Q: What does ML-r²SCAN with HSE06 band edges give for RhSn deposited on InGaP2(001) (remark: this method failed a lab check)?
A: The n-type Schottky barrier height is 0.9 eV.

Q: What does ML-r²SCAN with HSE06 band edges give for TcSi on Si(001), with segregated Ti (remark: this method failed a lab check)?
A: The n-type Schottky barrier height is 0.6 eV.